Machine-learning estimates for known or invented materials.

* K<sub>2</sub>Pt(111) on top of bismuth metasilicate (110): ML-r2SCAN+rVV10 with HSE06 band edges valence offset (film less substrate) 1.78 eV